However they are worded, all statements below give machine-learned estimates of the named method's results, not calculations or measurements. Some random noise has been added.

The total binding energy obtained with ML-estimated HSE for the dopant-decorated vacancy Bi2Ge2V in silicon (remark: all defects neutral) is 4.6 eV.
The predicted interstitial binding energy (relative to the existing neutral cluster and a distant neutral interstitial, positive if bound) for a cluster of four As substituted next to a vacancy in Si-I with an interstitial Fe atom attached, using ML-estimated HSE, is 1.8 eV.
The ML-estimated HSE number for the interstitial trapping energy of the Mn interstitial bound to the dopant-decorated vacancy Sn3V in diamond cubic Si (Fd-3m) (remark: all defects neutral) is 2.1 eV.
If you need the binding energy E$_b$ for neutral pair from neutral constituents (positive = bound) for interstitial B next to interstitial S in diamond cubic Si (Fd-3m), ML-estimated HSE gives 1.91 eV.
Using ML-estimated HSE, we find that the interstitial detachment energy (cost of moving the added interstitial far from the cluster, all species neutral) for the O_i defect attached to a vacant site bordered by four Se in substitutional positions in diamond cubic elemental silicon (Fd-3m, no. 227) is about 1.2 eV.
In the ML-estimated HSE description of Fe at an interstitial site held at the SbV complex in diamond-cubic germanium, the interstitial trapping energy (energy before capture minus energy after, neutral charge states throughout) is about 3.68 eV.
In this work, the interstitial trapping energy (energy before capture minus energy after, neutral charge states throughout) for Zr at an interstitial site bound to a complex of one vacancy and two S on adjoining lattice sites in diamond cubic Si at the ML-estimated HSE level is 2.4 eV.
The ML-estimated HSE functional places the trap binding energy (last interstitial only, all species neutral, positive if trapped) for an interstitial Ta atom trapped by a vacancy whose nearest neighbours include four Ga in diamond-cubic Ge (Fd-3m) at about 2.7 eV.
We report the ML-estimated HSE binding energy (positive if they attract) (between neutral defects) for Cr on Ge's site next to Zn on Ge's site in zinc-blende SiGe (F-43m, an ordered alloy) as 0.5 eV.
For Re on Ge's site next to interstitial Pt in diamond-cubic Ge (Fd-3m), the ML-estimated HSE binding energy (positive if they attract) (between neutral defects) is 1.3 eV.
ML-estimated HSE | Cu at an interstitial site held at the vacancy-centred Ge3V cluster in Si | trapping energy (energy released when the neutral cluster binds one more neutral interstitial) | about 4.0 eV
Modelling the complex formed by a substitutional C impurity at the Ge site and a substitutional Ag impurity at the Ge site in zinc-blende SiGe (atomically ordered alloy) with ML-estimated HSE, one finds that the binding energy (positive if they attract) (between neutral defects) is 0.1 eV.
If you need the binding energy Eb for neutral pair from neutral constituents (positive means attraction) for Cr on Ge's site next to Na on Si's site in zinc-blende SiGe (F-43m, an ordered alloy), ML-estimated HSE gives 2.1 eV.
For a complex of substitutional Ba and an interstitial C atom (Ba_Ge–C_i) in diamond-cubic Ge, the pair binding energy (neutral defects, positive = bound) expected from ML-estimated HSE is 1.7 eV.
Checked the ML-estimated HSE binding energy of the added interstitial for the Al3V complex in α-Ge after capturing the Li interstitial (remark: all defects neutral) and got 0.9 eV.
For a system consisting of Br on Ge's site next to Ta on Ge's site in zinc-blende SiGe (F-43m, an ordered alloy), the ML-estimated HSE binding energy (positive if they attract) (between neutral defects) is 1.3 eV.
If you need the E_b for neutral defects (positive = bound) for a defect pair of a lanthanum dopant on a germanium site and the cobalt interstitial (La_{Ge}–Co_{i}) in zincblende SiGe (long-range-ordered alloy), ML-estimated HSE gives 2.5 eV.
Within ML-estimated HSE, the attachment energy (one extra neutral interstitial joining a neutral cluster, positive if bound) for interstitial Ag trapped by the dopant-decorated vacancy Mg2V in elemental silicon-I comes to 3.3 eV.
